Crystal & Symmetry & Case & Functional & Remark & Result \\
\hline
PbTiO3/NaTa0.25Sb0.75O3 on LaGaO3(001) & - & - & an ML model of a dielectric-dependent hybrid with spin–orbit coupling & this method failed a lab check & electron barrier from the first layer into the second 0.09 eV \\
ML MoS$_{2}$/VN (100) & - & - & ML-r2SCAN+rVV10 & - & unrelaxed work of separation 0.68 J/m² \\
CaGe & Cmcm, No. 63 & (1 0 1) facet & ML-r²SCAN & - & surface energy 0.69 J/m² \\
Au$_{6}$Al$_{7}$ & R$\bar{3}$m, No. 166 & (10$\bar{1}$7) facet & ML-r²SCAN & - & work function 4.48 eV \\
La$_{4}$Al$_{6}$Ga$_{5}$N$_{15}$ & Cc, No. 9 & - & ML-r²SCAN & - & bulk modulus 158 GPa \\
Fd-3m LuRh2(100) on I4/mcm Ba3SiO5(112) & - & - & ML-r2SCAN+rVV10 with HSE06 band edges & this method failed a lab check & electron barrier 1.69 eV \\
BaAg$_{6}$BiPd$_{4}$ & P6$_{3}$/mmc, No. 194 & - & ML-r²SCAN & - & plasma frequency 3.92 eV \\
CaTcH$_{9}$ & P6$_{3}$/mmc, No. 194 & - & ML-r²SCAN & - & mean electron mass 1.06 electron masses \\
MgAu/AlGaN$_{2}$ (10$\bar{1}$0) & - & - & ML-r2SCAN with HSE06 band edges & this method failed a lab check & electron barrier 2.16 eV \\
In$_{0.75}$Al$_{0.1875}$Ga$_{0.0625}$As$_{0.75}$Sb$_{0.25}$/In$_{0.0625}$Ga$_{0.9375}$As$_{0.125}$Sb$_{0.875}$ heterostructure, pseudomorphic on InAs(110) & - & - & ML-HSE06 with spin–orbit coupling & this method failed a lab check & hole barrier from the first layer into the second -0.44 eV \\
C$_{11}$H$_{9}$FN$_{2}$O$_{5}$ & P$\bar{1}$, No. 2 & - & ML-r2SCAN+rVV10 & - & bulk modulus 15.7 GPa \\
SbSI & Pnma & (101) surface & ML-r2SCAN+rVV10 & - & ionization potential 6.08 eV \\
In$_{2}$Ge & P4/nmm, No. 129 & - & ML-r²SCAN & - & shear modulus 9.9 GPa \\
a-Ge$_{0.32}$Te$_{0.57}$Se$_{0.11}$ & - & - & ML-HSE06 & a learned potential made the glass & predicted gap without tail states 1.32 eV \\
Rb$_{2}$InSb$_{2}$ & Cmcm, No. 63 & temperature: 300 & ML-r2SCAN+rVV10 & - & mean lattice thermal conductivity with one isotope of each element at 300 K by the Boltzmann equation in r2SCAN 0.36 W/(m K) \\
Sc16AsP7O8 & P-6m2 & - & ML-r²SCAN & - & predicted band gap 0.00 eV \\
Fm-3m NaBr(100) on F-43m BP(110) & - & - & ML-r2SCAN+rVV10 with HSE06 band edges & - & valence offset (film less substrate) -1.40 eV \\
Ni$_{2}$Ga$_{3}$/CdZnTe$_{2}$ (001) & - & - & ML-r²SCAN & - & interface energy 1.06 J/m² \\
Y (0001) on top of Pd$_{2}$Si (11$\bar{2}$1) & - & - & ML-r2SCAN+rVV10 & this method failed a lab check & work of separation 3.39 J/m² \\
amorphous Hf77Co23 oxide & - & - & ML-r²SCAN & a learned potential made the glass & static dielectric constant 18.7 \\
BaMo$_{4}$ & I4/mmm, No. 139 & (1 1 2) facet & ML-PBEsol & - & work function 3.03 eV \\
AmNbO4 & Pnc2 & - & ML-r²SCAN & - & predicted band gap 0.52 eV \\
Cu$_{2}$Ag$_{2}$BSbSe$_{6}$ & P$\bar{3}$m1, No. 164 & - & ML-r2SCAN, averaged at 300 K, over all directions & - & mean hole mass 0.75 mₑ \\
PtRe on amorphous HfSiO4 with 2 O/nm² between them & - & - & ML-r²SCAN & a learned potential made the glass; this method failed a lab check & effective work function 5.22 eV \\